Bi2 Ga1 Ru2(001) [Immm] / an ML model of the study of adsorption in HSE06+D4 (starting from r2SCAN+rVV10's structures) / ΔE_H* (HSE06+D4) -0.06 eV
Mg3 Nb1 O5 [P321], neutral oxygen vacancy defect, under oxygen-rich conditions / ML-r²SCAN / defect formation enthalpy ΔHf 6.10 eV
Zn0.5625Cd0.4375S0.3125Se0.6875/Al0.125In0.875P interface (substrate: Si0.03125Ge0.96875(110)) / ML-HSE06 with spin–orbit coupling (remark: this method failed a lab check) / Ev(Zn0.5625Cd0.4375S0.3125Se0.6875) - Ev(In0.875Al0.125P) -0.56 eV
Ni5Ge3 [P63/mcm], neutral Ge vacancy, Ge-rich / ML-r²SCAN / defect formation enthalpy ΔHf 0.98 eV
non-crystalline In–Ge–Se (14 at.% In, 24 at.% Ge and 62 at.% Se) / ML-r2SCAN+rVV10 (remark: a learned potential made the glass) / density 4.67 g/cm3
P21/c TlAsS2 (001) contacted by Im-3m V (100) / ML-r2SCAN+rVV10 with HSE06 band edges (remark: this method failed a lab check) / n-type barrier height 1.06 eV
AlP0.8125Sb0.1875/InP on GaAs(001) / ML-HSE06 with spin–orbit coupling (remark: this method failed a lab check) / Ev(AlP0.8125Sb0.1875) - Ev(InP) -0.10 eV
amorphous In16As6Se78 / ML-r2SCAN+rVV10 (remark: a learned potential made the glass) / density 4.81 g/cm3
Cs3 Hg1 Pa1 Te10 Zn1 [P21/m] / ML-r2SCAN+rVV10 (remark: without LO-TO splitting) / highest optical phonon frequency at Γ 213 cm^-1
Mg2ZnAl3 [Cmcm], neutral Zn vacancy, Zn-rich / ML-r²SCAN / defect formation enthalpy ΔHf 0.64 eV
Sc2 Se3 [Fddd], antimony-on-scandium substitution / ML-DD-RSH-CAM (remark: further charges may be stable) / E(0/1-) - E_VBM 1.66 eV
non-crystalline Ti0.35Ta0.31B0.22Ba0.12Ox / ML-r2SCAN with HSE06's shift (remark: a learned potential made the glass; this method failed a lab check) / estimated Eg (Tauc) 4.33 eV